Pm-3m VTc(110) on P-3m1 Ho2O2Se(0001) by ML-r2SCAN+rVV10 with HSE06 band edges (remark: this method failed a lab check; 4f levels left out) -> electron injection barrier 1.07 eV
hexagonal niobium diboride (10-11)/tetragonal Ag<sub>2</sub>BaGeS<sub>4</sub>(001) interface by ML-r2SCAN+rVV10 with HSE06 band edges (remark: this method failed a lab check) -> electron injection barrier 0.69 eV
I41/amd Zr9S2(110) on P63/mmc MoS2(0001) by ML-r2SCAN+rVV10 with HSE06 band edges (remark: this method failed a lab check) -> electron injection barrier 0.62 eV
P4/mmm CuAu(101) on P63mc CdSe(10-10) by ML-r2SCAN+rVV10 with HSE06 band edges (remark: this method failed a lab check) -> electron injection barrier 0.23 eV
body-centered tetragonal indium(101)/trigonal InSiTe<sub>3</sub>(0001) interface by ML-r2SCAN+rVV10 with HSE06 band edges (remark: this method failed a lab check) -> electron injection barrier 0.00 eV
hexagonal hafnium(10-11)/trigonal CaMg<sub>2</sub>Bi<sub>2</sub>(10-11) interface by ML-r2SCAN+rVV10 with HSE06 band edges (remark: this method failed a lab check) -> electron injection barrier 0.29 eV
orthorhombic Cu<sub>3</sub>Sn(021)/tetragonal InGaP<sub>2</sub>(112) [zincblende (110)] interface by ML-r2SCAN+rVV10 with HSE06 band edges (remark: this method failed a lab check) -> electron injection barrier 0.91 eV
fcc gold(111)/tetragonal InGaSb<sub>2</sub>(112) [zincblende (110)] interface by ML-r2SCAN+rVV10 with HSE06 band edges (remark: this method failed a lab check) -> electron injection barrier 0.01 eV
orthorhombic cobalt monoboride (110)/rhombohedral lanthanum aluminate (0001) interface by ML-r2SCAN+rVV10 with HSE06 band edges (remark: this method failed a lab check) -> electron injection barrier 1.56 eV
Fm-3m ThN(111) on P-6m2 InSe(0001) by ML-r2SCAN+rVV10 with HSE06 band edges (remark: this method failed a lab check) -> electron injection barrier 0.68 eV
Fm-3m TiN(100) on R-3c Al2O3(0001) by ML-r2SCAN+rVV10 with HSE06 band edges (remark: this method failed a lab check) -> electron injection barrier 3.61 eV
orthorhombic yttrium monosilicide (010)/hexagonal tungsten diselenide (0001) interface by ML-r2SCAN+rVV10 with HSE06 band edges (remark: this method failed a lab check) -> electron injection barrier 0.38 eV